Learned estimates of DFT results for materials that may not exist (not first-principles results)

With ML-r²SCAN, we obtain for the (0001) surface of Ti2LuC (P63/mmc) a hydrogen adsorption energy calculated with the r²SCAN functional of -1.5 eV. Calculations on the (110) surface of CdSiP₂ (No. 122) with ML-r²SCAN yield a hydrogen adsorption energy calculated with the r²SCAN functional of 0.0 eV. With an ML model of the study of adsorption in HSE06+D4 (starting from r2SCAN's structures), we obtain for the (001) surface of Fe4Hf (Fmmm) a HSE06-D4 Ead of S of -3.1 eV. With ML-RPBE, we obtain for the (10-1) surface of C5H7N3O3 (P21/c) a DFT (RPBE) adsorption energy for N* of 2.4 eV. Calculations on the (100) surface of HgSrS₂ (No. 58) with an ML model of the study of adsorption in HSE06 (starting from r2SCAN's structures) yield an E_ads(O) from HSE06 of 2.0 eV. Calculations on the (111) surface of MoW₂V (No. 225) with an ML model of the study of adsorption in HSE06+D4 (starting from r2SCAN's structures) yield a HSE06-D4 Ead of O of -2.2 eV. Calculations on the (022̄1) surface of Al₃AgLa₂ (No. 166) with ML-RPBE yield a DFT (RPBE) adsorption energy for N* of -1.5 eV. With ML-RPBE, we obtain for the (101̄2) surface of Mn₂Al₂FeB₄Pd₇ (No. 164) a DFT (RPBE) adsorption energy for O* of -0.8 eV. Calculations on the (001) surface of Al₂₇Pt₉Y₄ (No. 12) with ML-r²SCAN yield a fluorine adsorption energy calculated with the r²SCAN functional of -2.0 eV. Calculations on the (110) surface of CuCa₂C₂ (No. 139) with an ML model of the study of adsorption in HSE06+D4 (starting from r2SCAN's structures) yield a HSE06-D4 Ead of O of -1.1 eV. Calculations on the (0001) surface of Sn₃TaSc₂ (No. 166) with an ML model of the study of adsorption in HSE06 (starting from r2SCAN's structures) yield an OH adsorption energy (HSE06) of -1.1 eV. With ML-RPBE, we obtain for the (120) surface of NbOsRu4O12 (P2221) a DFT (RPBE) adsorption energy for N* of 0.4 eV. With ML-RPBE, we obtain for the (101̄) surface of Au₅PtBa₁₂ (No. 12) a DFT (RPBE) adsorption energy for O* of -1.9 eV. With an ML model of the study of adsorption in HSE06+D4 (starting from r2SCAN's structures), we obtain for the (001) surface of NbScO₄ (No. 12) an OH adsorption energy (HSE06+D4) of 2.1 eV. Calculations on the (110) surface of ZnRhCo₂ (No. 225) with ML-RPBE yield a DFT (RPBE) adsorption energy for O* of 0.0 eV. Calculations on the (011̄5) surface of Zr₄C₂Bi (No. 166) with an ML model of the study of adsorption in HSE06+D4 (starting from r2SCAN's structures) yield a HSE06-D4 Ead of H of -1.4 eV. With an ML model of the study of adsorption in HSE06+D4 (starting from r2SCAN's structures), we obtain for the (31-3) surface of HfZr4C4 (Cm) a HSE06-D4 Ead of N of -3.3 eV. With an ML model of the study of adsorption in HSE06 (starting from r2SCAN's structures), we obtain for the (130) surface of SiRhPb (Cmcm) an E_ads(O) from HSE06 of -0.1 eV. Calculations on the (111) surface of SrBa₂Ge (No. 63) with ML-RPBE yield a DFT (RPBE) adsorption energy for C* of 2.8 eV. With ML-RPBE, we obtain for the (110) surface of ZrRu4P2 (P42/mnm) an E_ads of OH (RPBE) of -1.1 eV. With an ML model of the study of adsorption in HSE06 (starting from r2SCAN's structures), we obtain for the (001) surface of Ta₁₃Dy₇C₂N₁₅ (No. 62) an E_ads(N) from HSE06 of -0.9 eV. Calculations on the (112̄0) surface of TiNiTe₂ (No. 160) with an ML model of the study of adsorption in HSE06+D4 (starting from r2SCAN's structures) yield a HSE06-D4 Ead of H of -0.5 eV. With an ML model of the study of adsorption in HSE06 (starting from r2SCAN's structures), we obtain for the (013) surface of MgPt2 (Pnma) an OH adsorption energy (HSE06) of -0.4 eV. Calculations on the (010) surface of GaCo₂Sm₆ (No. 7) with an ML model of the study of adsorption in HSE06+D4 (starting from r2SCAN's structures) yield a HSE06-D4 Ead of O of -3.2 eV. Calculations on the (112̄0) surface of ScSiTe (No. 164) with ML-RPBE yield a DFT (RPBE) adsorption energy for H* of -0.2 eV. Calculations on the (001) surface of MgIrKGeAs (No. 44) with an ML model of the study of adsorption in HSE06+D4 (starting from r2SCAN's structures) yield a CH₃ adsorption energy (HSE06+D4) of 1.0 eV. With ML-r²SCAN, we obtain for the (001) surface of Mg₄CsAs₂P (No. 123) a ΔE_CO* (r2SCAN) of -0.3 eV. Calculations on the (010) surface of Mo₂As₃P (No. 8) with an ML model of the study of adsorption in HSE06 (starting from r2SCAN+rVV10's structures) yield an E_ads(O) from HSE06 of 0.0 eV. Calculations on the (011) surface of BaGe (Pnma) with ML-r²SCAN yield a carbon adsorption energy calculated with the r²SCAN functional of 3.3 eV. With ML-r²SCAN, we obtain for the (112) surface of Ga₂InLa (No. 123) a ΔE_CO* (r2SCAN) of -0.9 eV. With ML-RPBE, we obtain for the (011̄2) surface of Re₄Ta₃Ti (No. 166) a DFT (RPBE) adsorption energy for H* of -0.9 eV. With ML-RPBE, we obtain for the (10-1) surface of Co4Ni7Pt (P-1) a DFT (RPBE) adsorption energy for H* of -0.4 eV.